Calculated results with some random noise added

With approximate HSE06, we obtain for the Sn_Hf-Y_Hf complex in monoclinic HfO2 in P21/c (remark: the host may rearrange around Y_Hf(+1)) a binding energy (positive if they attract) (Sn_Hf(0) + Y_Hf(+1) → Sn_Hf–Y_Hf(+1)) of 0.06 eV.
Calculations on F on C's site next to vanadium (V, which isn't a vacancy) on Si's site in 4H-SiC in P63mc with approximate HSE06 yield a binding energy (positive if they attract) (F_C(+3) + vanadium_Si(0) → F_C–vanadium_Si(+3)) of 0.77 eV.